Properties predicted by machine learning for possibly hypothetical materials.

Formula, Symmetry, System, Theory, Remark, Result
crystalline MoC deposited on a-SiO2, -, -, ML-r2SCAN, a learned potential made the glass; this method failed a lab check, metal gate effective work function 4.2 eV
monoclinic CaAl2O4, P2_1/m, point defect Pm_Ca, ML-DD-RSH-CAM, further charges may be stable; 4f levels left out, (+/0) CTL above the VBM 7.2 eV
amorphous Si37Se50S13, -, -, an ML model of a learned potential, -, ρ_mass 2.8 g/cm³
Sm2O3, Pccn, (110) surface, ML-r²SCAN+rVV10, 4f levels left out, ionisation energy 5.1 eV
monoclinic MgGaCl3F8, Pc, -, ML-r²SCAN+rVV10, -, predicted band gap Eg 2.4 eV
monoclinic LuY3O6, C2, point defect Al_Y, ML-DD-RSH-CAM, further charges may be stable, (+/0) CTL above the VBM 1.8 eV
hexagonal Eu2Mg17, P6_3/mmc, "neutral point defect V_Eu, Eu-rich", ML-r2SCAN, -, E_f 2.1 eV
Pm-3m YMg(110) on P213 RuGe(100), -, -, ML-r²SCAN+rVV10 with HSE06 band edges, this method failed a lab check, electron Schottky barrier 0.3 eV